Machine-learning estimates, not calculations

| crystal | theory | remark | interfacial work of separation [J/m²] |
|---|---|---|---|
| cubic Co₂FeSi(110) on a tetragonal RuO₂(100) substrate | estimated r2SCAN+rVV10 | - | 3.39 |
| hexagonal Ti₂GaC(0001) on a monoclinic NbSb₂(001) substrate | estimated r2SCAN+rVV10 | - | 3.84 |
| cubic YZn(100) on a cubic SrO(100) substrate | estimated r2SCAN+rVV10 | this method failed a lab check: work of separation | 1.67 |
| Ce(001) on GeO2(0001) (quartz structure) | estimated r2SCAN+rVV10 | this method failed a lab check: a work of adhesion's change between two substrates | 1 |
| Al(111)/LaGaO₃(010) | estimated r2SCAN+rVV10 | this method failed a lab check: a work of adhesion's change between two substrates | 2.33 |
| cubic YPt₂(100) on an orthorhombic Bi₂TeO₆(010) substrate | estimated r2SCAN+rVV10 | this method failed a lab check: work of separation | 3.43 |
| cubic LiGa(111) on a cubic Si(100) substrate | estimated r2SCAN+rVV10 | this method failed a lab check: work of separation | 1.7 |
| cubic Th(111) on a cubic SnTe(100) substrate | estimated r2SCAN+rVV10 | this method failed a lab check: work of separation | 2.09 |
| Pt₃Sn(111)/B-terminated ZrB₂(0001) | estimated r2SCAN+rVV10 | this method has passed no lab check, and failed one on pairs that react | 3.66 |
| Pb(111) on Ti-ended TiB2(0001) (aluminium diboride structure) | estimated r2SCAN+rVV10 | this method has passed no lab check, and failed one on pairs that react | 2.92 |
| Fm-3m Al(100) on I4/mcm SrS2(001) | estimated r2SCAN+rVV10 | this method failed a lab check: work of separation | 1.63 |
| tetragonal Pb₂ZrTiO₆(110) [perovskite (100)] on a hexagonal InGaO₃(112̄0) substrate | estimated r2SCAN+rVV10 | - | 2.1 |
| cubic PdSb₂(100) on a cubic Co₂MnSn(100) substrate | estimated r2SCAN+rVV10 | - | 2.73 |
| tetragonal Zr₂Ni(101) on a rhombohedral MgCN₂(011̄2) substrate | estimated r2SCAN+rVV10 | this method failed a lab check: work of separation | 1.08 |
| rhombohedral KLaO₂(0001) on an orthorhombic Ag₃AsS₄(010) substrate | estimated r2SCAN+rVV10 | - | 0.29 |
| rhombohedral KLaO₂(0001) on a cubic Mg₂Si(111) substrate | estimated r2SCAN+rVV10 | - | 0.2 |
| cubic PdAs₂(111) on a cubic Ni₃Si(111) substrate | estimated r2SCAN+rVV10 | - | 2.74 |
| cubic SrTl(110) on a cubic Mg₂GeO₄(110) substrate | estimated r2SCAN+rVV10 | this method failed a lab check: work of separation | 2 |
| tetragonal YPO₄(100) on a tetragonal HfSiO₄(100) substrate | estimated r2SCAN+rVV10 | - | 2.2 |
| monoclinic NbSe₃(001) on a cubic Cs₂PbCl₆(100) substrate | estimated r2SCAN+rVV10 | this method failed a lab check: work of separation | 0.19 |
| Im-3m W(100) on I4/mmm Sr4As2O(001) | estimated r2SCAN+rVV10 | this method failed a lab check: work of separation | 1.55 |
| W(100) (Pm3̄n) on a tetragonal Ba₂ZrS₄(001) substrate | estimated r2SCAN+rVV10 | this method failed a lab check: work of separation | 2.06 |
| tetragonal Sn(110) on an orthorhombic KO(111) substrate | estimated r2SCAN+rVV10 | this method failed a lab check: work of separation | 0.41 |
| monoclinic Ta₂Te₃(201̄) on an orthorhombic Ag₃AsS₄(010) substrate | estimated r2SCAN+rVV10 | this method failed a lab check: work of separation | 0.29 |